Learned estimates of DFT results for materials that may not exist.

Compound  Space group  Case  Method  Remark  (0/1-) acceptor level above the valence band [eV]
Mg2Mo3O8  P63mc  interstitial H  ML-HSE06  further charges may be stable  2.73
V2WO8  Cm  F on O's site  ML-r2SCAN with HSE06 band edges  further charges may be stable  2.95